Estimated by a model fitted to DFT

4H-SiC (#186), silicon on the carbon site complexed with a selenium-for-carbon substitution by estimated HSE06 -> binding energy (positive if they attract) (Se_C(+1) + Si_C(0) → Se_C–Si_C(+1)) -0.01 eV
quartz (SiO2) (#154), carbon at an interstitial site complexed with a carbon-for-oxygen substitution by ML-HSE06 -> binding energy (positive if they attract) (Fermi level at the conduction band's bottom) -1.51 eV
monoclinic HfO2 (#14), oxygen self-interstitial complexed with an aluminum-for-hafnium substitution by ML-predicted HSE06 -> binding energy (positive if they attract) (Fermi level at the conduction band's bottom) 0.03 eV
diamond cubic Si (#227), cobalt at an interstitial site complexed with a substitutional arsenic impurity by ML-estimated HSE06 -> binding energy (positive if they attract) (As_Si(+1) + Co_i(0) → As_Si–Co_i(+1)) -0.08 eV